# Properties predicted by machine learning for real and hypothetical materials (not simulated directly)

| Formula | Symmetry | Case | Functional | Remark | Result |
|---|---|---|---|---|---|
| Mg1 Se2 Zn1 | Pmn2_1, no. 31 | magnesium interstitial | ML-r²SCAN+rVV10 with HSE06 band edges | further charges may be stable | (+/0) charge transition level above the VBM 2.73 eV |
| VCu2Ir3O9 | P4/mbm | - | ML-r2SCAN | - | predicted VBM–CBM gap 0.00 eV |
| CaPd5Te2 | I4/mmm | - | ML-r2SCAN | - | rigidity modulus 18.9 GPa |
| SrSnO3/SrZrO3, coherently strained to (001)-oriented KTa0.5Sb0.5O3 | - | - | an ML model of a dielectric-dependent hybrid+SOC | this method failed a lab check | ΔEv (SrSnO3 relative to SrZrO3) -0.24 eV |
| W2B on a Ge(110) substrate | - | - | ML-r²SCAN with HSE06 band edges | this method failed a lab check | Ec − EF at the interface 0.46 eV |
| F12 Ga1 Mg2 Na5 | P-1, no. 2 | - | ML-r²SCAN+U, with HSE06's ε∞ | - | static k value 8.1 |
| Al1 Cd2 O18 Pa1 Re3 V1 | P1, no. 1 | one vanadium and one protactinium atom with their lattice sites swapped, charge: 0 | ML-r2SCAN | - | E_f (close antisite pair) 0.88 eV |
| Cs1 Sm1 Te2 | R-3m, no. 166 | - | ML-r²SCAN+rVV10 | - | hole effective mass mp* 0.55 m₀ |